ML-HSE06 on a learned potential's paths predicts that O vacancy hopping in triclinic PtZrO₄ (P-1, triclinic) (ion charge: -2, path: the easiest) has a migration barrier of 1.25 eV.

ML-r2SCAN+rVV10 on a learned potential's paths gives S vacancy hopping in orthorhombic RbLiHfS₃ (Cmcm, orthorhombic) (ion charge: -2, path: the easiest) a migration barrier of 1.10 eV.

ML-r2SCAN on a learned potential's paths gives O migration by the vacancy mechanism in Sm2O3 (P-3m1) (charge: 2, path: the easiest) a migration barrier of 0.56 eV.

ML-HSE06 on a learned potential's paths predicts that diffusion of interstitial Ce in tetragonal CeTiO₄ (I4₁/amd, tetragonal) (ion charge: 2, path: the easiest) has a migration barrier of 1.04 eV.

ML-r2SCAN on a learned potential's paths gives W vacancy hopping in tetragonal KCuWS₄ (I-4, tetragonal) (ion charge: 2, path: the easiest) a migration barrier of 1.40 eV.

ML-r2SCAN on a learned potential's paths gives Ag vacancy hopping in triclinic AgIn₂O₂(OH)₄ (P-1, triclinic) (ion charge: 2, path: the easiest) a migration barrier of 1.45 eV.

ML-HSE06 on a learned potential's paths predicts that diffusion of interstitial Cl in monoclinic Sm₃Si₂O₈Cl (C2/c, monoclinic) (ion charge: -1, path: the easiest) has a migration barrier of 0.20 eV.

ML-r2SCAN+rVV10 on a learned potential's paths predicts that Zn migration by the vacancy mechanism in Zn4SSe3 (R3m) (charge: 2, path: the easiest) has a migration barrier of 1.15 eV.

ML-HSE06 on a learned potential's paths predicts that Ba vacancy hopping in trigonal barium metavanadate (P-31m, trigonal) (ion charge: 2, path: the easiest) has a migration barrier of 1.61 eV.

ML-r2SCAN on a learned potential's paths gives Fe vacancy hopping in orthorhombic FeVSi₂O₆ (Pbca, orthorhombic) (ion charge: 3, path: the easiest) a migration barrier of 1.22 eV.

ML-r2SCAN on a learned potential's paths predicts that B vacancy hopping in orthorhombic TaReB₄ (Pmma, orthorhombic) (path: the easiest) has a migration barrier of 1.64 eV.

ML-HSE06 on a learned potential's paths predicts that P vacancy hopping in triclinic ErPSe₄ (P-1, triclinic) (ion charge: 2, path: the easiest) has a migration barrier of 1.13 eV.

ML-r2SCAN on a learned potential's paths predicts that Zn vacancy hopping in orthorhombic ZnPtAl₂O₆ (Cmmm, orthorhombic) (path: the easiest) has a migration barrier of 0.87 eV.

ML-r2SCAN on a learned potential's paths predicts that Cd migration by the vacancy mechanism in Sr2CdS3 (Pnma) (charge: 2, path: the easiest) has a migration barrier of 1.46 eV.

ML-r2SCAN on a learned potential's paths gives B migration by the interstitial mechanism in Gd2GeB2O8 (P21/c) (charge: 2, path: the easiest) a migration barrier of 0.99 eV.

ML-r2SCAN on a learned potential's paths predicts that Ni vacancy hopping in tetragonal LaNb₂Ni₄ (I4/mmm, tetragonal) (path: the easiest) has a migration barrier of 1.00 eV.

ML-r2SCAN on a learned potential's paths predicts that O vacancy hopping in rhombohedral perovskite lanthanum cobaltite (ion charge: -2, path: the easiest) has a migration barrier of 0.79 eV.

ML-HSE06 on a learned potential's paths gives diffusion of interstitial F in tetragonal Sr₂XeF₈ (P4/mnc, tetragonal) (ion charge: -1, path: the easiest) a migration barrier of 0.46 eV.

ML-r2SCAN on a learned potential's paths predicts that O vacancy hopping in monoclinic zinc sulfate (P2/c, monoclinic) (ion charge: -2, path: the easiest) has a migration barrier of 0.73 eV.

ML-r2SCAN on a learned potential's paths predicts that diffusion of interstitial Al in tetragonal YFe₂Al₉ (P4mm, tetragonal) (path: the easiest) has a migration barrier of 0.63 eV.

ML-r2SCAN+rVV10 on a learned potential's paths gives La vacancy hopping in orthorhombic LaIn₃ (Cmcm, orthorhombic) (path: the easiest) a migration barrier of 1.98 eV.

ML-HSE06 on a learned potential's paths gives O migration by the vacancy mechanism in Sr2ZrO4 (I4/mmm) (charge: -2, path: the easiest) a migration barrier of 0.48 eV.

ML-r2SCAN+rVV10 on a learned potential's paths gives S vacancy hopping in monoclinic SrNi₂S₄ (P2₁/m, monoclinic) (ion charge: 2, path: the easiest) a migration barrier of 0.94 eV.

ML-r2SCAN on a learned potential's paths gives diffusion of interstitial Cr in orthorhombic V₃Cr₃B₄ (Amm2, orthorhombic) (path: the easiest) a migration barrier of 0.74 eV.